Estimates, from a fitted model

For each compound: ML-estimated band-gap energy [eV]; ML-estimated high-frequency dielectric constant; ML-estimated total thermal conductivity [W/(m K)]; ML-estimated mean atomic volume [Å³]
OSbTe2Zr is 0.59 16 1.16 25
MnC2(SP)2 is 2.8 5.9 5.7 19.4
Rb1.9Cs0.1Sn2Zn3S8 is 2.8 4.4 1.02 26
Ru0.85Nb0.15O2 is 0.60 12 8.1 10.6
Cu0.59Ag0.41In5S8 is 1.5 6.6 2.53 23
BiCuOS0.8Se0.2 (P4/nmm) is 1.0 11 0.82 16.5
La0.42In0.58As is 0.32 16 1.87 26
La2CdSe4 is 1.9 7.0 1.25 28
CoSrSO is 1.4 4.9 2.60 17.9
ZnBi38Se58 is 0.51 21 0.86 28
Ag2Te0.94Se0.06 is 0.19 13 0.272 23
Ga3Na3Ge7Se20 is 2.4 6.1 0.82 26
NbPbNO2 is 1.6 9 2.76 13.5
Zn0.98Ce0.02O (P63mc, no. 186) is 3.3 3.7 24.3 12.2
Cs0.15K0.85B3P2S10 is 3.5 4.3 1.77 22
CsSe4SmSn is 2.0 5.5 0.69 33
Cu3Cr6Na2H2O14 is 1.8 5.0 3.88 9.6
W2HfS5.7Se0.3 is 1.3 11 9.6 19.6
CoAs0.05P0.95Se is 0.44 19 11.3 14.8
Al0.03Ga0.97As is 1.5 11 18.9 23
Li8.82NNa0.18S3 is 3.1 4.0 2.84 13.1
Na2PdCl3.84Br0.16 is 1.8 2.9 1.18 25
PbTl4S3 is 0.8 12 0.59 27
ZrCa6Se8 is 2.3 5.6 1.70 26
Re0.99AsOs0.01O4 is 1.1 5.7 5.2 13.4
Bi2Te1.67S1.33 is 0.21 24 0.86 30
AsN3Sr2 is 2.7 4.8 4.15 15.7
Zn0.98Cu1.92Si0.85Sn0.09Ge0.09Se4 is 1.8 7.5 1.91 21
MnSrTeO6 is 2.4 3.9 4.24 13.4
ErGa3Se6 is 2.2 6.7 0.82 25
MoSeTe is 1.1 15 14.9 22
Cs1.6Rb0.4In2Cl6 is 3.1 3.2 0.56 32